Properties predicted by machine learning for known or invented materials.

| Formula | Theory | Remark | Result |
|---|---|---|---|
| junction between In0.25Ga0.75As0.3125P0.6875 and AlP0.4375As0.5625, (001) orientation, at the in-plane lattice constant of InP | ML-HSE06 + SOC | this method failed a lab check | valence band offset ΔE_v (positive if lower in AlAs0.5625P0.4375) 0.4 eV |
| junction between Ge0.375Si0.625 and Sn0.125Ge0.875, (001) orientation, at the in-plane lattice constant of Ge0.96875Sn0.03125 | ML-HSE06 + SOC | this method failed a lab check | valence band offset ΔE_v (positive if lower in Ge0.875Sn0.125) -0.5 eV |
| junction between Sn and In0.5Al0.5As0.875Sb0.125, (001) orientation, at the in-plane lattice constant of In0.125Al0.875Sb | ML-HSE06 + SOC | this method failed a lab check | valence band offset ΔE_v (positive if lower in In0.5Al0.5As0.875Sb0.125) 0.4 eV |
| junction between ZnO and Ga0.4375Al0.5625N, (0001) orientation, at the in-plane lattice constant of Al0.8125Ga0.1875N | ML-HSE06 + SOC | this method failed a lab check | valence band offset ΔE_v (positive if lower in Al0.5625Ga0.4375N) 0.6 eV |
| junction between In0.4375Al0.5625As0.4375P0.5625 and AlAs, (001) orientation, at the in-plane lattice constant of GaAs | ML-HSE06 + SOC | this method failed a lab check | valence band offset ΔE_v (positive if lower in AlAs) 0.1 eV |
| Si/Hg0.3125Zn0.6875S0.375Se0.625 on Si(001) | ML-HSE06 + SOC | this method failed a lab check | valence band offset ΔE_v (positive if lower in Hg0.3125Zn0.6875S0.375Se0.625) 0.3 eV |
| junction between In0.1875Al0.3125Ga0.5As and In0.375Al0.625As0.75Sb0.25, (001) orientation, at the in-plane lattice constant of GaSb | ML-HSE06 + SOC | this method failed a lab check | valence band offset ΔE_v (positive if lower in In0.375Al0.625As0.75Sb0.25) 0.1 eV |
| junction between Ge0.875Si0.125 and Hg0.0625Zn0.9375Se0.875Te0.125, (001) orientation, at the in-plane lattice constant of GaAs | ML-HSE06 + SOC | this method failed a lab check | valence band offset ΔE_v (positive if lower in Hg0.0625Zn0.9375Se0.875Te0.125) 1.1 eV |
| junction between InAs and In0.25Al0.1875Ga0.5625As, (001) orientation, at the in-plane lattice constant of InAs | ML-HSE06 + SOC | this method failed a lab check | valence band offset ΔE_v (positive if lower in In0.25Al0.1875Ga0.5625As) -0.2 eV |
| junction between Al0.3125In0.6875As and Ga0.875In0.125Sb, (001) orientation, at the in-plane lattice constant of GaSb | ML-HSE06 + SOC | this method failed a lab check | valence band offset ΔE_v (positive if lower in In0.125Ga0.875Sb) -0.7 eV |
| junction between Zn0.5Hg0.5Se and MgS, (110) orientation, at the in-plane lattice constant of GaAs | ML-HSE06 + SOC | this method failed a lab check | valence band offset ΔE_v (positive if lower in MgS) 2.0 eV |
| junction between Ga0.4375Al0.5625As and Ge, (001) orientation, at the in-plane lattice constant of Ge | ML-HSE06 + SOC | this method failed a lab check | valence band offset ΔE_v (positive if lower in Ge) -0.9 eV |
| In0.3125Ga0.6875As/GaAs0.625Sb0.375 on In0.1875Al0.8125Sb(001) | ML-HSE06 + SOC | this method failed a lab check | valence band offset ΔE_v (positive if lower in GaAs0.625Sb0.375) -0.2 eV |
| junction between Al0.4375In0.5625P and AlAs, (001) orientation, at the in-plane lattice constant of AlAs0.75P0.25 | ML-HSE06 + SOC | this method failed a lab check | valence band offset ΔE_v (positive if lower in AlAs) -0.2 eV |
| junction between In0.375Al0.625As0.625P0.375 and GaP0.1875As0.8125, (001) orientation, at the in-plane lattice constant of Zn0.875Cd0.125Se | ML-HSE06 + SOC | this method failed a lab check | valence band offset ΔE_v (positive if lower in GaAs0.8125P0.1875) -0.4 eV |
| junction between InAs and InAs0.25P0.4375Sb0.3125, (001) orientation, at the in-plane lattice constant of InAs0.1875P0.5Sb0.3125 | ML-HSE06 + SOC | this method failed a lab check | valence band offset ΔE_v (positive if lower in InAs0.25P0.4375Sb0.3125) -0.2 eV |
| AlAs0.1875P0.8125/AlAs0.625P0.375 on GaAs(001) | ML-HSE06 + SOC | this method failed a lab check | valence band offset ΔE_v (positive if lower in AlAs0.625P0.375) -0.1 eV |
| junction between AlN and Ga0.625In0.375N, (10−10) orientation, at the in-plane lattice constant of ZnO | ML-HSE06 + SOC | this method failed a lab check | valence band offset ΔE_v (positive if lower in In0.375Ga0.625N) -0.8 eV |
| Zn0.0625Mg0.9375S0.4375Te0.5625/InAs0.125P0.75Sb0.125 on InP(001) | ML-HSE06 + SOC | this method failed a lab check | valence band offset ΔE_v (positive if lower in InAs0.125P0.75Sb0.125) -0.7 eV |
| In0.5625Ga0.4375As/Hg0.1875Zn0.6875Cd0.125Se on In0.75Al0.25As(001) | ML-HSE06 + SOC | this method failed a lab check | valence band offset ΔE_v (positive if lower in Hg0.1875Zn0.6875Cd0.125Se) 0.6 eV |
| junction between Cd0.5Zn0.5Se and Zn0.9375Hg0.0625Se, (110) orientation, at the in-plane lattice constant of ZnSe | ML-HSE06 + SOC | this method failed a lab check | valence band offset ΔE_v (positive if lower in Hg0.0625Zn0.9375Se) 0.1 eV |
| junction between AlP0.1875As0.8125 and AlAs, (001) orientation, at the in-plane lattice constant of GaP | ML-HSE06 + SOC | this method failed a lab check | valence band offset ΔE_v (positive if lower in AlAs) -0.1 eV |
| AlAs0.1875Sb0.8125/Hg0.0625Mg0.9375Se on GaSb(001) | ML-HSE06 + SOC | this method failed a lab check | valence band offset ΔE_v (positive if lower in Hg0.0625Mg0.9375Se) 1.8 eV |
| junction between Ga0.4375In0.5625As and Al0.4375Ga0.5625As0.0625Sb0.9375, (001) orientation, at the in-plane lattice constant of InP | ML-HSE06 + SOC | this method failed a lab check | valence band offset ΔE_v (positive if lower in Al0.4375Ga0.5625As0.0625Sb0.9375) -0.6 eV |